Estimates, from a fitted model

# ML-estimated enthalpy of formation [eV atom⁻¹]; ML-estimated thermal conductivity [W/(m K)]; ML-estimated Debye temperature [K]; ML-estimated tensile modulus [GPa]; ML-estimated melting point [kelvins]
ZnLiF₃ = -2.86 3.65 460 97 1024
AgMn₂IO₆ = -1.25 1.14 310 84 1109
LaSbSe₂Br₂ = -1.34 0.54 170 34.8 982
ZnH₉C₁₀N₇ = 0.09 2.71 270 15.4 492
CsAuBr4 = -0.88 0.391 97 12.3 566
PtNa₂F₆ = -2.27 1.81 270 43.3 835
CuSeO4 = -0.82 3.10 340 76 854
Cu₃O = -0.35 2.63 290 95 1303
RbLuCl4 = -2.50 1.16 160 22.5 1018
Zn₂₅Pd₂₁ = -0.58 109 330 152 1369
Mn₂Ba₃O₇ = -2.63 1.60 370 132 1846
InCoCl2 = -0.89 1.60 190 37.0 724
Zr₀.₀₅Hf₀.₉₅ClO₀.₄₃ = -2.17 2.26 240 90 1515
Ga₄Mg₃N₆O₂₄ = -1.20 2.45 370 52 830
Hg₃Ta = 0.15 25.8 180 113 1126
SnTe₂ = -0.21 1.66 150 36.7 842
PrBr = -1.58 2.32 190 49.0 1344
Ir₂Ta = -0.60 17.6 330 390 2714
La₀.₉Ce₀.₁H₁.₉ = -0.70 18.0 320 85 1407
NiSO₃ = -1.31 5.1 490 126 1137
YAgF4 = -3.32 1.60 320 77 1163
Sr₃As₂ = -1.24 1.51 230 50 1797
InBMo = -0.20 27.3 420 240 1707
MgV (Cmcm) = 0.13 29.1 410 101 1329
GaP₂ (Fd3̄m) = -0.35 7.6 410 130 1198
Fe₂Mn = -0.02 18.4 440 210 1635
Pt₆Sn₂Tm₆S₂₅ = -1.12 2.98 250 76 1358
BiS0.03Te0.97I = -0.28 0.66 130 27.3 806
IN = 0.57 2.59 120 16.3 346
OsSn = 0.06 13.8 260 191 1875
ZrO₄ = -2.25 5.5 480 137 1314
SrLi2O4 = -1.92 2.22 460 93 1172